Estimates, from a fitted model

For each compound: ML-estimated thermal conductivity [W/(m K)]; ML-estimated linear thermal expansion coefficient [ppm/°C]
SrGe2Sb2 is 2.1, 13.9
K9EuTe6 is 1.1, 28.2
Bi2O2.9Se0.1 is 1.0, 14.6
Li2P3Cl5O11 is 1.9, 33.2
rhombohedral ordered ZnS0.25Se0.75 (R-3m) is 3.9, 10.1
MgSc2O4 is 11, 7.5
SmTb3S6 is 1.4, 11.9
GdPdSe3 is 1.9, 12.3